# A fitted model's guesses for real and hypothetical materials (not calculations)

When Ta6BiFe5 (Cmmm) is calculated with ML-r2SCAN, the estimated bandgap is 0.0 eV. We ran ML-r2SCAN on Hf6Sc4Mn4Ru3C11 (Pmmm) and found that its estimated bandgap is 0.0 eV. We ran ML-r2SCAN on the cobalt indium phosphide CoInP (R-3m) and found that its estimated bandgap is 0.0 eV. We ran ML-r2SCAN+rVV10 on the lanthanum platinum antimonide La3PtSb (Pnma) and found that its estimated bandgap is 0.0 eV. We ran ML-r2SCAN on CaZr7 intermetallic (Fm-3m) and found that its estimated bandgap is 0.0 eV. When CaSc3Zn4 intermetallic (P4/mmm) is calculated with ML-r2SCAN, the estimated bandgap is 0.0 eV. We ran ML-r2SCAN on Zn2Ni11Ge6Sb2 (P-31m) and found that its estimated bandgap is 0.0 eV. We ran ML-r2SCAN on the strontium silicide Sr3Si2 (P4_32_12) and found that its estimated bandgap is 0.6 eV.